Rough figures, taken from calculations and perturbed at random

compound	case	theory	result
ferroelectric orthorhombic hafnia	Y_{Hf}-V_{O} associate	approximate HSE	binding energy (Y_{Hf}′ + V_{O}^•• -> (Y_{Hf}-V_{O})^•, > 0 is attractive) 0.57 eV
3C-silicon carbide	P_{Si}-V_{C} associate	approximate HSE	binding energy (P_{Si}^• + V_{C}^• -> (P_{Si}-V_{C})^••, > 0 is attractive) 0.37 eV